Predictions of a model fitted to DFT for possibly hypothetical materials (not calculations):

[ML-r²SCAN] PuO8H7As3 [P2_12_12_1]: hole mass = 8.7 m_e
[ML-r²SCAN] TlRbGeO3 [P-1]: hole mass = 2.67 m_e
[ML-HSE06 + spin-orbit coupling] Al4InCuS8 [F-43m]: hole mass = 1.62 m_e
[ML-r²SCAN] double perovskite barium ytterbium niobate: hole mass = 3.3 m_e
[ML-r²SCAN] GdY3Sb9As3O36 [Cmcm]: hole mass = 3.4 m_e
[ML-r2SCAN+rVV10] TlGa3Cl8 [C2/m]: hole mass = 4.0 m_e
[ML-HSE06 with spin-orbit coupling where it matters, averaged at 300 K, over all directions] ordered Mg0.25Cd0.25Hg0.5Te [Pc], carriers: holes: mean hole mass in HSE06 = 0.60 mₑ
[ML-HSE06 with spin-orbit coupling where it matters, averaged at 300 K, over all directions] ZnCo2PTe2S2 [C2]: mean hole mass in HSE06 = 0.66 mₑ
[ML-r2SCAN+rVV10] PuSrBr6 [R-3]: hole mass = 4.5 m_e
[ML-r²SCAN] OsKOF4 [P2_1/m]: hole mass = 7.3 m_e
[ML-r2SCAN+rVV10] Ca4CdBiSbS8 [R3]: hole mass = 0.93 m_e
[ML-r2SCAN+rVV10] Cs15H5Br4Cl6 [P321]: hole mass = 17.5 m_e